V2BeBaO7 (C2)
functional: ML-HSE06
predicted electronic band gap: 4.6 eV

LaHfO6As (Pbcn)
functional: ML-r2SCAN+rVV10
conduction-band effective mass: 0.8 m_0

Ge31.5Sr2.7O65.8 glass
functional: ML-r2SCAN
remark: a learned potential made the glass
formation energy: -2.2 eV per atom

MoNb2Ti3Si4 (P2/m), (2 2 -1) slab
functional: an ML model of the study of adsorption in HSE06+D4 (starting from r2SCAN's structures)
CO adsorption energy (HSE06+D4): -2.9 eV